Estimates, from a fitted model

compound | ML-estimated band gap [eV]
LiAs3: 1.1
La1.6Dy0.4Ga0.33SbS5: 1.8
GdNbTl2S5: 1.6
La12Ag5I10Br3O18: 3.3
Nd0.5Gd1.5Mn3Sb4S12: 1.2
C0.6N0.4: 4.6
SrCa4Se4.95Te0.05: 3.7
In8S0.9Te14.1: 1.0
InSb0.48Bi0.52S3: 1.5
Dy3Al0.5SiS6.95Se0.05: 2.6
CuSiGeSe (R3m): 1.0
Cd2SiS4: 3.1
Li2MgSi: 1.0
CsCrP2HSe9: 1.5
La0.75Al0.25WN3: 1.8
Ba0.12Sr1.88PtN2: 0.77